Estimated by a model fitted to DFT

estimated r2SCAN+rVV10 run on Fm-3m LaSb(100) on Pnma GeSe(100) (remark: this method failed a lab check: work of separation) finished: work of separation = 0.68 J/m²
estimated r2SCAN+rVV10 run on Sc(0001) on BaO(001) (rock salt structure) (remark: this method failed a lab check: a work of adhesion's change between two substrates) finished: work of separation = 1.33 J/m²
estimated r2SCAN+rVV10 run on tetragonal Ta2Si(211)/TaN(10-11) (P-6m2) stack finished: work of separation = 4.56 J/m²
estimated r2SCAN+rVV10 run on cubic Pb(100)/orthorhombic CrB(010) stack finished: work of separation = 2.51 J/m²
estimated r2SCAN+rVV10 run on tetragonal NbAs(001)/rhombohedral NaYS2(10-14) stack (remark: this method failed a lab check: work of separation) finished: work of separation = 1.25 J/m²
estimated r2SCAN+rVV10 run on tetragonal FePt(101)/tetragonal Mo3B2(100) stack finished: work of separation = 4.19 J/m²
estimated r2SCAN+rVV10 run on tetragonal CuAu(110)/orthorhombic FeAl6(100) stack finished: work of separation = 2.86 J/m²
estimated r2SCAN+rVV10 run on orthorhombic Cu2GeTe3(101)/cubic V(110) stack finished: work of separation = 2.84 J/m²
estimated r2SCAN+rVV10 run on cubic Ni(100)/cubic GaAs(100) stack (remark: this method failed a lab check: work of separation) finished: work of separation = 3.25 J/m²
estimated r2SCAN+rVV10 run on monoclinic ZrMo2O8(001)/trigonal Se(10-10) stack finished: work of separation = 0.24 J/m²
estimated r2SCAN+rVV10 run on cubic LuMg(111)/tetragonal AgGaTe2(110) stack (remark: this method failed a lab check: work of separation) finished: work of separation = 2.42 J/m²
estimated r2SCAN+rVV10 run on cubic TaC(100)/hexagonal Ti2AlN(10-10) stack finished: work of separation = 1.64 J/m²
estimated r2SCAN+rVV10 run on orthorhombic RuSb2(010)/tetragonal Bi2O2Se(101) stack finished: work of separation = 0.37 J/m²
estimated r2SCAN+rVV10 run on Al(001)/MoC(10−11) (tungsten carbide type) (remark: this method has passed no lab check, and failed one on pairs that react) finished: work of separation = 3.36 J/m²
estimated r2SCAN+rVV10 run on orthorhombic Cr3C(001)/orthorhombic CdP2(010) stack (remark: this method failed a lab check: work of separation) finished: work of separation = 2.39 J/m²
estimated r2SCAN+rVV10 run on orthorhombic SrSn(010)/cubic TmTl(100) stack finished: work of separation = 1.32 J/m²
estimated r2SCAN+rVV10 run on orthorhombic Fe3Al2Si4(021)/cubic HfN(100) stack finished: work of separation = 2.68 J/m²
estimated r2SCAN+rVV10 run on tetragonal PrOI(001)/trigonal La2O2S(0001) stack finished: work of separation = 0.22 J/m²
estimated r2SCAN+rVV10 run on Pm-3m ThRh3(100) on Fm-3m SrCl2(110) (remark: this method failed a lab check: work of separation) finished: work of separation = 0.9 J/m²
estimated r2SCAN+rVV10 run on cubic LiCl(100)/rhombohedral BaSnF6(10-10) stack finished: work of separation = 0.34 J/m²
estimated r2SCAN+rVV10 run on Ga(010) on ZnF2(100) (rutile structure) (remark: this method has passed no lab check, and failed one on pairs that react) finished: work of separation = 1.05 J/m²
estimated r2SCAN+rVV10 run on trigonal La2O2S(0001)/trigonal SrZn2P2(0001) stack finished: work of separation = 1.6 J/m²
estimated r2SCAN+rVV10 run on hexagonal Co(10-10)/tetragonal AgLaOS(001) stack (remark: this method failed a lab check: work of separation) finished: work of separation = 1.71 J/m²
estimated r2SCAN+rVV10 run on I4/mmm MoSi2(110) on P63/mmc Ru(0001) finished: work of separation = 5.29 J/m²